formula & space group & method & remark & result \\
\hline
rutile-structured SnO$_2$(110) with a TiN(001) overlayer & - & ML-r²SCAN+rVV10 & this method failed a lab check & ideal work of separation (W$_{sep}$) 1.74 J m⁻² \\
BiYO3/NaTa0.5Sb0.5O3 on GdScO3(001) & - & an ML model of a dielectric-dependent hybrid+SOC & this method failed a lab check & conduction band step from the first layer to the second layer -0.25 eV \\
rhombohedral Ag$_3$As$_2$Cs$_3$ & R$\bar{3}$m, no. 166 & ML-DFT (r2SCAN) & - & bulk modulus K 19.3 GPa \\
Cs2SnI4 & Cmce & ML-DFT (r2SCAN) & - & electronic dielectric permittivity ε$_{el}$ (r2SCAN meta-GGA) 4.95 \\